Surrogate-model predictions

P4/mmm TiAl(110) on Cmcm V2B3(010) was studied in surrogate r2SCAN+rVV10, where its work of separation equals 4.43 J/m².